Rough figures, taken from calculations and perturbed at random

{"compound": "monoclinic HfO2", "system": "single La atom replacing Hf as a nearest neighbour of Ca substituting for Hf", "method": "approximate HSE06", "remark": "the host may rearrange around Ca_Hf–La_Hf(-1); the host may rearrange around Ca_Hf(0)", "energy released by the reaction Ca_Hf(0) + La_Hf(-1) → Ca_Hf–La_Hf(-1) [eV]": 0.76}
{"compound": "4H-SiC", "system": "Ge on Si's site next to a vacancy of Si", "method": "approximate HSE06", "remark": "Ge_Si–v_Si(0) can rearrange into a lower defect; Ge_Si–v_Si can rearrange into a lower defect", "transition level above valence band (0/-1) [eV]": 1.35}
{"compound": "hexagonal La2O3", "system": "Sr atom occupying a La site next to a H_i interstitial", "method": "approximate HSE06", "binding energy, neutral complex from neutral partners [eV]": 4.21}
{"compound": "β-Ga2O3", "system": "Mo_Ga substitution", "method": "approximate HSE06", "+1/0 level, VBM-referenced [eV]": 2.53}
{"compound": "wurtzite GaN", "system": "C at a N site next to In on the Ga site", "method": "approximate HSE06", "charge-neutral pair binding energy [eV]": 0.59}
{"compound": "SiGe, ordered as zinc blende (the real alloy is random)", "system": "Sn on Ge's site next to Sn on Ge's site", "method": "approximate HSE06", "remark": "Sn_Ge–Sn_Ge(0) can rearrange into a lower defect; Sn_Ge(0) can rearrange into a lower defect", "equilibrium binding energy at the valence band's top [eV]": -0.07}
{"compound": "alpha-Al2O3", "system": "complex of Si at an Al site and Zn replacing an Al atom", "method": "approximate HSE06", "E(+1/0) − E_VBM [eV]": 0.35}
{"compound": "HfSiO4", "space_group": "I41/amd", "system": "Y on the Hf sublattice next to Y on the Hf sublattice", "method": "approximate HSE06", "binding energy (attraction positive) for Y_Hf(-1) + Y_Hf(0) → Y_Hf–Y_Hf(-1) [eV]": -0.19}
{"compound": "bulk 2H-WSe2", "system": "vacancy of Se next to a vacancy of W", "method": "approximate HSE06", "remark": "a lower state of v_Se–v_W(-1) may be missing", "binding energy (attraction positive) for v_Se(0) + v_W(-1) → v_Se–v_W(-1) [eV]": 2.52}
{"compound": "ZnS", "system": "Se_S–V_S pair in the 0 charge state, zinc-blende", "method": "approximate r2SCAN", "remark": "The r2SCAN search in 64 sites also met a path whose top is at only about 2.9 eV; The lowest form's or the saddle's largest moves, in the smaller cell and then in HSE06, add up to over 0.8 Å, so HSE06's value is less sure", "migration barrier (in all three dimensions) [eV]": 2.92}
{"compound": "α-quartz SiO2", "system": "N substituting for O directly beside the Ge-on-Si substitution", "method": "approximate HSE06", "complex binding energy for total charge -1 [eV]": 0.83}
{"compound": "Sc2O3", "system": "interstitially diffusing F in charge state -1, bixbyite", "method": "approximate HSE06", "migration barrier (in all three dimensions) [eV]": 1.96}